Neither calculated nor measured, every value below is a machine-learned model's estimate of what the named method would find. Some random noise has been added.

With the ML-HSE06 functional, the binding energy for Sn at a site normally held by Si adjacent to the Co interstitial in SiGe (remark: all defects neutral) works out to -0.1 eV.
Using ML-HSE06, we find that the total binding energy (fully separated minus clustered, neutral charge states throughout) for a vacant site bordered by three Te and one Be in substitutional positions in Ge (Fd-3m) is 7.94 eV.
This section concerns a single Nb atom replacing Ge in the first coordination shell of a single Hf atom replacing Ge in germanium (remark: all defects neutral), whose defect-pair binding energy in ML-HSE06 is 1.76 eV.
The ML-HSE06 pair binding strength (energy by which the neutral pair lies below its separate neutral constituents) for a complex of an extra Co atom between lattice sites and the Pd_i defect at nearest-neighbour separation in silicon is 0.91 eV.
What does ML-HSE06 give for the binding energy (cost of moving the two defects far apart, all species neutral) of the nearest-neighbour pair of La on a host lattice site and Zr on the Si sublattice in silicon? 2.6 eV.
If you need the neutral-pair binding energy for one Ni atom in place of a host Ge atom in the first coordination shell of substitutional Ru on the Si site in SiGe, ordered as zinc blende (the real alloy is random), ML-HSE06 gives 0.2 eV.
For a cluster of two Mg and two Sn substituted next to a vacancy in germanium (remark: all defects neutral), we find the ML-HSE06 total cluster binding energy to be 3.9 eV.
Result for the nearest-neighbour pair of the Ca-on-Si substitution and the Zr interstitial in Si (Fd-3m), ML-HSE06 level, pair binding energy (energy of the isolated neutral defects minus that of the neutral pair): 2.75 eV.
ML-HSE06 pair binding strength (energy by which the neutral pair lies below its separate neutral constituents) for the Al-on-Si substitution and one C atom in an interstitial position side by side in SiGe: 1.3 eV.
[ML-HSE06] The neutral-pair binding energy for one Sr atom in place of a host Ge atom as a nearest neighbour of O on the Ge sublattice in germanium is about 3.3 eV.
Density functional theory with ML-HSE06 puts the total binding energy (fully separated minus clustered, neutral charge states throughout) for a vacancy with three Sn and one Ga on neighbouring lattice sites in silicon at about 3.94 eV.
Property: binding energy (drop in energy from two distant neutral defects to one neutral pair); system: the Cd-on-Si substitution next to C substituting for Si in Si (Fd-3m); ML-HSE06 value: 1.0 eV.
We report the ML-HSE06 total vacancy-dopant binding energy for a vacant site bordered by two Al and one Be in substitutional positions in germanium (remark: all defects neutral) as about 1.4 eV.
Within ML-HSE06, the pair binding energy for a single H interstitial and Fe on the Ge sublattice in adjacent positions in the SiGe lattice (remark: all defects neutral) comes to 2.19 eV.
With the ML-HSE06 functional, the neutral binding energy (referenced to the two isolated neutral defects, positive if pairing is favoured) for an empty Si lattice site and the Se-on-Si substitution in adjacent positions in the SiGe (F-43m) lattice works out to 2.2 eV.
